Properties predicted by machine learning for known or invented materials (not calculations).

ML-r²SCAN and r²SCAN+rVV10 predicts that rhombohedral NaTeI2 (R3, rhombohedral) has an electronic contribution to the dielectric constant of 5.7.

ML-HSE06 hybrid DFT gives triclinic ReFr2Cl6 (P-1, triclinic) an electronic contribution to the dielectric constant of 3.1.

ML-r2SCAN meta-GGA predicts that monoclinic Hf4O6(OH)4·H2O (Cc, monoclinic) has an electronic part of the relative permittivity at the r²SCAN level of 3.7.

ML-HSE06, on the structure from r²SCAN+U gives CuB2O4 (I-4) an electronic contribution to the dielectric constant of 3.4.

ML-HSE06 hybrid DFT gives monoclinic WCa2BaO6 (Cc, monoclinic) an electronic contribution to the dielectric constant of 3.7.

ML-r2SCAN meta-GGA predicts that orthorhombic Sc2S3 (Pnma, orthorhombic) has an electronic part of the relative permittivity at the r²SCAN level of 9.

ML-r2SCAN meta-GGA gives PbFCl-type NdOCl an electronic contribution to the dielectric constant of 4.0.

ML-r2SCAN meta-GGA gives AgHg2GaO4 (Aem2) an electronic part of the relative permittivity at the r²SCAN level of 5.9.

ML-HSE06 hybrid DFT predicts that orthorhombic VKF5 (C222, orthorhombic) has an electronic contribution to the dielectric constant of 2.1.

ML-r²SCAN and HSE06 gives monoclinic VMnF4 (P21/c, monoclinic) an electronic contribution to the dielectric constant of 2.4.

ML-HSE06, on the structure from r²SCAN+rVV10 gives Mg2Al2TeS4 (P2/c) a high-frequency dielectric constant (HSE06) of 4.9.

ML-r2SCAN meta-GGA predicts that CsMg4P3 (P4/mmm) has an electronic part of the relative permittivity at the r²SCAN level of 5.9.

ML-r²SCAN and r²SCAN+rVV10 predicts that tetragonal HfBa2Se4 (I4/mmm, tetragonal) has an electronic contribution to the dielectric constant of 7.1.

ML-r2SCAN meta-GGA predicts that tetragonal Pb3O4H2 (I-4, tetragonal) has an electronic contribution to the dielectric constant of 4.8.

ML-HSE06 hybrid DFT gives trigonal Ta2YRb3O8 (P-3m1, trigonal) an electronic contribution to the dielectric constant of 2.9.

ML-r2SCAN meta-GGA gives trigonal Bi2Tl4O7 (P-3m1, trigonal) an electronic part of the relative permittivity at the r²SCAN level of 5.7.

ML-r2SCAN meta-GGA predicts that monoclinic TiGdCa3CsO7 (P21/c, monoclinic) has an electronic part of the relative permittivity at the r²SCAN level of 3.8.

ML-r2SCAN meta-GGA predicts that tetragonal LiNaBaO2 (I41/amd, tetragonal) has an electronic contribution to the dielectric constant of 3.5.

ML-r2SCAN meta-GGA predicts that orthorhombic AlPtNaO4 (Imma, orthorhombic) has an electronic part of the relative permittivity at the r²SCAN level of 4.3.

ML-r²SCAN and PBEsol+U gives triclinic Bi7NiGaSbS14 (P-1, triclinic) an electronic contribution to the dielectric constant of 13.

ML-HSE06 hybrid DFT gives monoclinic Sn8InSbO18 (Pm, monoclinic) an electronic contribution to the dielectric constant of 4.5.

ML-HSE06 hybrid DFT gives monoclinic Ca6SeS5 (C2/m, monoclinic) an electronic contribution to the dielectric constant of 4.6.

ML-r2SCAN meta-GGA gives triclinic VMgO3 (P-1, triclinic) an electronic contribution to the dielectric constant of 5.1.

ML-r2SCAN meta-GGA gives MgSO4 (I-4) an electronic part of the relative permittivity at the r²SCAN level of 2.0.